Neural-network predictions for possibly hypothetical materials.

Formula & Functional & Remark & Result \\
\hline
interface of Zn$_{0.5}$Mg$_{0.5}$S$_{0.0625}$Se$_{0.9375}$ with Cd$_x$Mg$_{1-x}$S (x = 0.3125) on a (110) Ge substrate & ML-HSE06 with spin–orbit coupling & this method failed a lab check & conduction band offset (Cd$_{0.3125}$Mg$_{0.6875}$S relative to Zn$_{0.5}$Mg$_{0.5}$S$_{0.0625}$Se$_{0.9375}$) -0.18 eV \\
In0.25Al0.75As0.3125P0.6875/In0.5Al0.5As0.3125Sb0.6875 on GaSb(110) & ML-HSE06 with spin–orbit coupling & this method failed a lab check & conduction band offset (In$_{0.5}$Al$_{0.5}$As$_{0.3125}$Sb$_{0.6875}$ relative to In$_{0.25}$Al$_{0.75}$As$_{0.3125}$P$_{0.6875}$) 0.53 eV \\
interface of In$_x$Ga$_{1-x}$As (x = 0.5) with In$_{0.375}$Al$_{0.625}$As$_{0.5}$Sb$_{0.5}$ on a (110) InP substrate & ML-HSE06 with spin–orbit coupling & this method failed a lab check & conduction band offset (In$_{0.375}$Al$_{0.625}$As$_{0.5}$Sb$_{0.5}$ relative to In$_{0.5}$Ga$_{0.5}$As) 0.82 eV \\
interface of InP with In$_{0.1875}$Al$_{0.25}$Ga$_{0.5625}$As on a (001) InP substrate & ML-HSE06 with spin–orbit coupling & this method failed a lab check & conduction band offset (In$_{0.1875}$Al$_{0.25}$Ga$_{0.5625}$As relative to InP) 0.06 eV \\